solid solution of gallium in copper at a temperature of 800 K
functional: ML-DFT-r2SCAN
free energy of grain boundary segregation: -0.22 eV